{"compound": "Ca7Sn3C2", "space_group": "Cmmm", "method": "ML-r²SCAN", "cohesive energy with SOC [eV atom⁻¹]": 3.74}
{"compound": "ScPt₁₀Sb", "space_group": "Pmmm", "method": "ML-r²SCAN", "cohesive energy with SOC [eV atom⁻¹]": 5.22}
{"compound": "Sr₂NiAu₄Si₃", "space_group": "P4̄m2", "method": "ML-r²SCAN", "cohesive energy with SOC [eV atom⁻¹]": 4.10}
{"compound": "FeZrSnIn₃", "space_group": "Pmma", "method": "ML-r2SCAN+rVV10", "cohesive energy with SOC [eV atom⁻¹]": 3.70}
{"compound": "Sr₃Ag₂Sn₂", "space_group": "Fmmm", "method": "ML-r²SCAN", "cohesive energy with SOC [eV atom⁻¹]": 3.02}
{"compound": "Rb₂SI₆", "space_group": "Cm", "method": "ML-r2SCAN+rVV10", "cohesive energy with SOC [eV atom⁻¹]": 2.09}
{"compound": "Zr₅Fe₄Ag₃SnW", "space_group": "P4/mmm", "method": "ML-r²SCAN", "cohesive energy with SOC [eV atom⁻¹]": 4.79}
{"compound": "CaAgCrTe₃", "space_group": "P2₁/m", "method": "ML-r2SCAN+rVV10", "cohesive energy with SOC [eV atom⁻¹]": 3.41}